Estimates, from a fitted model

# ML-estimated high-frequency relative permittivity; ML-estimated Debye temperature θ_D [K]
Ge2CO4 is 2.93 316
Sm2CdO4 is 4.13 339
lead tin telluride Pb$_{0.34}$Sn$_{0.66}$Te is 43.1 190
ZnCl is 3.75 183
Ge$_2$As$_2$S$_5$ is 7.0 207
LiCdF3 is 2.20 361
cerium bromide Ce$_5$Br$_{11}$ (P2$_1$/m) is 4.56 159
Cd$_2$FeGe$_2$As$_5$ is 16.5 238
aluminum gallium nitride Al$_{0.91}$Ga$_{0.09}$N is 4.22 899
KCoI3 is 4.02 119
LuMnAsO is 8.5 268
ytterbium zirconium oxide Yb$_2$Zr$_2$O$_7$ is 4.23 506
samarium nickel fluoride Sm$_3$NiF$_{11}$ is 2.37 382
zinc yttrium sulfide ZnY$_2$S$_4$ is 5.3 312
Mn0.6Cu0.4Cr2S4 is 9.5 353
beryllium iridium oxide BeIr$_2$O$_4$ is 6.3 406
SeF$_4$ is 2.45 184
Cu$_2$ZnSnS$_{1.4}$Se$_{2.6}$ is 8.3 264
Gd$_2$Si$_2$S$_7$ is 5.8 279
rhodium bromide RhBr$_3$ is 6.1 164
NaTaGeS$_5$ is 6.8 235
sodium arsenide NaAs$_3$ is 8.8 194
Fe$_{3}$TbRb$_{3}$F$_{15}$ is 2.21 300
zirconium molybdenum chloride Zr$_{0.96}$Mo$_{0.04}$Cl$_4$ is 3.35 174